Machine-learning estimates, not calculations

Compound; Method; Remark; Interfacial work of separation [J m-2]
CoB (001) (Pnma)/YH2 (111) (Fm-3m) stack; estimated r²SCAN+rVV10; -; 2.8
TiAl3 (112) (I4/mmm)/MgPd (110) (Pm-3m) stack; estimated r²SCAN+rVV10; -; 2.78
Nb5N6 (10-12) (P63/mcm)/RbSmSe2 (10-11) (R-3m) stack; estimated r²SCAN+rVV10; this method failed a lab check: work of separation; 0.91
CrB4 (100) (Pnnm)/PbF2 (111) (Fm-3m) stack; estimated r²SCAN+rVV10; this method failed a lab check: work of separation; 1.7
Co (110) (Fm-3m)/PdGa (110) (P213) stack; estimated r²SCAN+rVV10; -; 3.61
SrMg (110) (Pm-3m)/Lu (10-11) (P63/mmc) stack; estimated r²SCAN+rVV10; -; 1.54
LiPd (0001) (P-6m2)/VB2 (10-11) (P6/mmm) stack; estimated r²SCAN+rVV10; -; 2.79
LaS (100) (Fm-3m)/Ge (111) (Fd-3m) stack; estimated r²SCAN+rVV10; this method failed a lab check: work of separation; 1.72